# ML estimates for possibly hypothetical materials (not simulated directly)

BaHfSe2S (P4/mmm) / ML-r2SCAN / estimated electronic band gap: 0.70 eV
SrZnGa2S5 (P21, #4) / ML-r2SCANh (remark: without LO-TO splitting) / highest phonon wavenumber at q = 0 (without LO–TO splitting): 411 cm^-1
film of La2Ni3 on GaN(10-10) / ML-r2SCAN with HSE06 band edges (remark: this method failed a lab check) / n-type barrier height: 1.01 eV
Im-3m V(110) on C2/m TaAs2(100) / ML-r2SCAN+rVV10 (remark: this method failed a lab check) / work of separation W_sep: 3.91 J/m2
NbMnPt4 (F-43m), (110) surface / ML-r2SCAN / fluorine adsorption energy calculated with the r²SCAN functional: -1.49 eV
InZrRu4AlSi (P4/mmm, #123), (111) slab / ML-r2SCAN / E_surf: 2.26 J/m2
NbCu (P4/nmm, #129), (100) slab / ML-RPBE / Ead of H using RPBE: -0.68 eV
full-Heusler Ba2AuSb / ML-HSE06 / electronic contribution to the dielectric constant: 15.0
amorphous zinc-selenium-sulfur (3 at.% Zn, 75 at.% Se and 22 at.% S) / ML-r2SCAN+rVV10 (remark: a learned potential made the glass) / modulus of elasticity in tension: 11.5 GPa
monolayer Bi2Te3 on Pd(110) / ML-r2SCAN+rVV10 / unrelaxed W_sep: 2.61 J/m2
Au(111) on a ZnF2(110) substrate / ML-r2SCAN+rVV10 with HSE06 band edges / n-type barrier height: 1.50 eV
La2Au5Zn3 (P-1, #2) / ML-r2SCAN, quasi-harmonic to first order / mean linear thermal expansion coefficient at 300 K from r2SCAN: 16.0 ppm/°C
Li2Mn2Ca2Sn2Te4Se3 (Cm, #8) / ML-HSE06 / estimated electronic band gap: 1.45 eV
InAs/Ga0.0625Al0.9375As heterojunction grown on GaSb(001) / ML-HSE06 + SOC (remark: this method failed a lab check) / Ec(Al0.9375Ga0.0625As) - Ec(InAs): 0.81 eV
CePtV2 (Immm, #71), (105) slab / ML-RPBE / Ead of N using RPBE: -2.27 eV
CaTe2O3 (Pnma, #62) / ML-r2SCAN+rVV10 / ΔHf: -1.66 eV per atom
Bi2Se3(0001) with a δ-NbN(100) overlayer / ML-r2SCAN+rVV10 with HSE06 band edges (remark: this method failed a lab check) / n-type barrier height: -1.01 eV
Ag2CdGeTeSe3 (Cm, #8), F_Se / ML-DD-RSH-CAM (remark: further charges may be stable) / E(+/0) - E_VBM: 0.92 eV
Ta4Ti17Zn6Ag3C9 (Cmmm, #65), (100) slab / ML-r2SCAN / E_surf: 1.84 J/m2
Li5Sc3Ti2O10 (P-1, #2) / ML-r2SCAN+U / estimated electronic band gap: 1.34 eV
amorphous Al70Mg18Si12 oxide / ML-r2SCAN (remark: a learned potential made the glass) / formation energy E_f: -3.06 eV per atom
amorphous germanium-arsenic-sulfur (49 at.% Ge, 24 at.% As and 27 at.% S) / ML-r2SCAN+rVV10 (remark: a learned potential made the glass) / modulus of elasticity in tension: 46.9 GPa
CuSbSe (C2/m), (100) surface / an ML model of the study of adsorption in HSE06+D4 (starting from r2SCAN+rVV10's structures) / ΔE_ads(CO) at the HSE06-D4 level: -0.35 eV
R-3 CaPtF6(11-20) on F-43m BP(111)B / ML-r2SCAN+rVV10 (remark: this method failed a lab check) / work of separation W_sep: 1.62 J/m2